Estimated by a model fitted to DFT

B3 AlAs, Cl at a site normally held by As in the first coordination shell of a single Ti atom replacing Al
functional: ML-estimated HSE06
remark: shallow levels aren't counted
position of the +3/+2 level above the VBM: 0.02 eV

wurtzite AlN (space group P63mc), Co atom at an interstitial site beside Mn at an Al site
functional: ML-estimated HSE06
remark: shallow levels aren't counted
thermodynamic charge transition level (-1/-2) from the valence band: 5.5 eV

polar orthorhombic HfO2, Na at an interstitial site paired with F occupying one O site at nearest-neighbour distance
functional: surrogate HSE06
remark: shallow levels aren't counted
transition level above valence band (0/-2): 5.49 eV

alpha-Al2O3, Sn_Al-N_i complex
functional: estimated HSE06
remark: shallow levels aren't counted
0/-2 level, VBM-referenced: 6.23 eV

α-quartz SiO2 (space group P3221), yttrium substituting for silicon beside aluminum replacing a silicon atom
functional: ML-HSE06
remark: shallow levels aren't counted
(-1/-2) level measured from the valence band maximum: 3.71 eV

silicon, interstitial cobalt next to a nitrogen interstitial
functional: surrogate HSE06
remark: shallow levels aren't counted
transition level above valence band (+1/0): 0.19 eV

monoclinic ZrO2, nearest-neighbor pair of a Mg atom occupying a Zr site and In replacing a Zr atom
functional: ML-estimated HSE06
remark: shallow levels aren't counted
+1/0 thermodynamic level (from VBM): 0.57 eV

bixbyite In2O3, S at a site normally held by O next to N substituting for O
functional: surrogate HSE06
remark: shallow levels aren't counted
E(+5/+3) − E_VBM: 0.46 eV

wurtzite GaN, lithium replacing a gallium atom next to yttrium substituting for gallium
functional: surrogate HSE06
remark: shallow levels aren't counted
(+1/0) level measured from the valence band maximum: 0.11 eV

alpha-quartz GeO2 (space group P3121), complex of Li substituting for Ge and a missing Ge atom
functional: ML-predicted HSE06
remark: shallow levels aren't counted
ε(0/-1) above the valence band maximum: 1.93 eV

sinoite (Si2N2O), Ca replacing a Si atom next to Ga in place of one O atom
functional: ML-HSE06
remark: shallow levels aren't counted
energy of the -2/-3 transition above the valence band top: 5.09 eV

beta-Ga2O3 (space group C2/m), interstitial Li paired with an extra, interstitial O atom
functional: ML-HSE06
remark: shallow levels aren't counted
+2/+1 charge-state transition energy above the VBM: 0.97 eV